1. Zn2GeP2Se [I-4m2], (101) surface plane, from the bulk band edges: ML-r2SCAN+rVV10 E_vac − E_VBM 5.2 eV
2. AgSeF5 [Pnma]: ML-r2SCAN meta-GGA r2SCAN electronic dielectric constant 2.5
3. ScCu–Cd2SeTe(001) interface: ML-r2SCAN with HSE06 band edges (remark: this method failed a lab check) barrier height Φ_Bn -0.2 eV
4. Ni3(PO4)(P2O7) [P21/c]: ML-r2SCAN+U predicted band gap E_g 0.1 eV
5. RuAl(110) on MoN(10−10) (δ-MoN structure): ML-r2SCAN+rVV10 (remark: this method failed a lab check) reversible work per unit area to separate the interface into two free surfaces 3.2 J m-2
6. cobalt disilicide (110)–1L arsenene interface: ML-r2SCAN+rVV10 with HSE06 band edges (remark: this method failed a lab check) barrier height Φ_Bn 0.7 eV
7. Sr5Nb4O15 [P-3c1], vacancy-mediated Sr self-diffusion, ion charge: 2, path: the easiest: ML-r2SCAN on a learned potential's paths migration energy 0.7 eV
8. amorphous H50P18N21Fe11 at 1.959 g/cm³: ML-r2SCAN+rVV10 (remark: a learned potential made the glass) Young's modulus of elasticity 71 GPa
9. In0.125Al0.875As/GaAs0.5Sb0.5 on GaAs(001): ML-HSE06+SOC (remark: this method failed a lab check) band offset CBM(GaAs0.5Sb0.5) − CBM(In0.125Al0.875As) 0.1 eV
10. SrSc4Pt5 [P4/mmm]: ML-r2SCAN+rVV10 predicted band gap E_g 0.0 eV
11. aluminum antimonide/AlAsSb (6.25% Sb) heterostructure (substrate: In0.375Ga0.625As(001)): ML-HSE06+SOC (remark: this method failed a lab check) band offset CBM(AlAs0.9375Sb0.0625) − CBM(AlSb) -0.1 eV
12. Cs2BaS2 [Ibam], (110) surface plane: ML-r2SCAN meta-GGA specific surface energy 0.2 J m-2
13. Ca2GaF7 [Pnma], carriers: electrons: ML-HSE06 with spin-orbit coupling where it matters, over all directions m_e* 0.6 m0
14. Ti4Nb3Pd9 [P4/mmm]: ML-r2SCAN meta-GGA bulk modulus K 185 GPa
15. Mg2CoSbP4 [Pc], (011) surface plane: ML-r2SCAN+rVV10 specific surface energy 0.9 J m-2
16. amorphous As24Si15S61: an ML model of a learned potential ρ 2.3 g cm⁻³